Estimates, from a fitted model

# ML-estimated band gap [electronvolts]; ML-estimated hardness [GPa]
Cs2 Hg3 Pb2 S8 = 2.03 1.04
Rb₂AgBiBr₅.₇₁I₀.₂₉ = 2.14 0.68
Rb₀.₈₅Cs₀.₁₅Br = 6.79 0.106
Fe3 Ge1 O7 Sb1 (#164) = 2.09 6.5
P63/mmc CsBaBr3 = 6.39 0.338
Ag1 As1 Ge1 (#186) = 0.74 3.22
BaO4Pd3 = 0.41 6.8
B1 H6 La1 = 3.74 3.30
Br1 Na3 O4 W1 = 4.80 1.85
I4/mmm Sr2ZnO2Br2 = 3.52 2.53
Cr₁₂H₂CS₉N₇ = 1.14 7.4
B0.081Al0.054Ga0.365In0.5P = 1.88 6.4
As1 Cd1 K1 S3 (#14) = 2.47 1.00
NaBeP = 2.08 5.1
Hf₁.₇Ti₀.₃O₄ = 3.85 10.6
ScNa(PSe3)2 = 1.81 1.73
Ba1 F1 Mg1 Se1 = 2.83 2.74
Rb₂SnBr₄.₈I₁.₂ (#225) = 2.22 0.68
As2 Ga1 Rb3 = 1.10 1.38
Ca1 Li1 P1 = 2.27 4.47
Mg₀.₉Ca₀.₁Cr₂O₄ = 3.00 13.1
YNbSnO6 = 3.83 7.8
Fe4 S2 Se14 Si3 Sr6 = 1.35 2.46
FeF₀.₀₅Cl₀.₉₅O = 2.45 3.57
Ce2Nb2ZnSO12 = 2.80 6.3
Ba0.8Ca1.2CuClO2 = 3.31 2.99
Cd1 H6 I2 Y2 = 2.80 2.09
Cd3Si2 = 0.61 3.25
Ce₀.₆Bi₀.₄ClO = 2.43 2.52
Li5InTe4 = 2.14 1.35
KSrPSe0.6S3.4 = 3.39 1.65
In₀.₈₂Cd₀.₁₈Te₀.₀₇As₀.₉₃ = 0.44 3.29